Surrogate-model predictions

[ML-predicted r2SCAN] GaN, Mn on interstitial sites [+3], wurtzite: migration enthalpy = 1.33 eV
[ML-r2SCAN] rock-salt TiN, I_N with a neighbouring V_N: rate-limiting migration barrier = 3.82 eV